Crystal	Space group	Method	Elastic constant C$_{33}$ [GPa]
HfCr$_{2}$NiO$_{6}$	R3	ML-r²SCAN+U and HSE06	292
Al$_{8}$TiHf$_{3}$	R3m	ML-DFT-r2SCAN	259
TaTi$_{3}$Si$_{2}$	Fmm2	ML-DFT-r2SCAN	322
Bi$_{4}$N$_{2}$S$_{3}$	C2/m	ML-r²SCAN+rVV10	65
Rh$_{3}$BaGe$_{2}$	Imma	ML-DFT-r2SCAN	232
Ru$_{9}$Hf$_{5}$B$_{7}$	P$\bar{6}$	ML-DFT-r2SCAN	455
NiZr$_{3}$	Cmcm	ML-DFT-r2SCAN	155
Au$_{2}$Y	I4/mmm	ML-DFT-r2SCAN	212
AlZnMn$_{2}$Sr	P4/nmm	ML-DFT-r2SCAN	79
Co$_{3}$Zr$_{2}$Ge	P6$_{3}$/mmc	ML-DFT-r2SCAN	289
Pd$_{3}$Al$_{3}$Y$_{2}$	Pmmm	ML-DFT-r2SCAN	146
HgFeCaP	P4/nmm	ML-DFT-r2SCAN	71
ThCl$_{4}$	P2/c	ML-r²SCAN+rVV10	54
NaCuSe$_{3}$S	P2$_{1}$/m	ML-DFT-r2SCAN	45
IrWTa$_{2}$	P4/mmm	ML-DFT-r2SCAN	421
PdNbSi	Pnma	ML-DFT-r2SCAN	344
Ag$_{2}$GaV$_{4}$Hf	I4/mmm	ML-DFT-r2SCAN	172
NiLiHf$_{4}$C$_{2}$	P$\bar{6}$m2	ML-DFT-r2SCAN	211
SnAg$_{3}$Y$_{4}$	Pmm2	ML-DFT-r2SCAN	103
PbOs$_{3}$Nb$_{2}$Ca$_{4}$C$_{6}$	C2/m	ML-DFT-r2SCAN	157
HfLa$_{2}$Se$_{5}$	Pnma	ML-DFT-r2SCAN	120
CrNbTaB$_{2}$	C2	ML-DFT-r2SCAN	513
Ir$_{3}$Rh$_{2}$Ba	Cmcm	ML-DFT-r2SCAN	333
VNb5	Cmmm	ML-DFT-r2SCAN	236
Ba2Ag4Sn3Sb	P-4m2	ML-DFT-r2SCAN	80
BiHf$_{4}$ScC$_{2}$	P$\bar{6}$m2	ML-DFT-r2SCAN	237
Mn$_{4}$YCa$_{3}$Si$_{4}$	P4mm	ML-DFT-r2SCAN	101
C13H9CdIr5S5	P-1	ML-r²SCAN+rVV10	97
AgCuFeV	P4mm	ML-DFT-r2SCAN	165
Pt$_{4}$MoNi$_{2}$Co$_{3}$Fe$_{5}$	C2/m	ML-DFT-r2SCAN	324
CuNa$_{2}$Cl$_{4}$	C2/c	ML-r²SCAN+U	37
Ba8Sc4IrPt3O24	P212121	ML-r²SCAN+U	221